formula; space group; functional; bulk modulus B [GPa]
Na5Co3F12; P-62m, no. 189; ML-r2SCAN+U; 60
Ba2HfZrNi2As4; Pm, no. 6; ML-r²SCAN; 74